A fitted model's guesses for materials that may not exist (not calculations).

| crystal | functional | remark | barrier height Φ$_{Bn}$ [eV] |
|---|---|---|---|
| TiC (100)/monolayer WSi$_{2}$N$_{4}$ | ML-r²SCAN+rVV10 with HSE06 band edges | this method failed a lab check | 1.4 |
| NiAl (110)/monolayer PdS$_{2}$ | ML-r²SCAN+rVV10 with HSE06 band edges | this method failed a lab check | 0.8 |
| Bi (01-12)/monolayer PtS$_{2}$ | ML-r²SCAN+rVV10 with HSE06 band edges | this method failed a lab check | 0.6 |
| Co (0001)/monolayer Bi$_{2}$Te$_{3}$ | ML-r²SCAN+rVV10 with HSE06 band edges | this method failed a lab check | -0.8 |